Machine-learning estimates, not calculations

ML-hybrid DFT (HSE06) gives a Ta–Ge defect pair (Ta(Ga)–Ge(Ga)) in GaN an association energy (positive if bound) for neutral pair from neutral constituents of 0.08 eV.

ML-estimated hybrid DFT (HSE06) gives a N–N defect pair (N(i)–N(O)) in monoclinic HfO2 an association energy (positive if bound) for (N(O)-N(i))^{4-} formed from N(O)^{-} + N(i)^{3-} of -0.56 eV.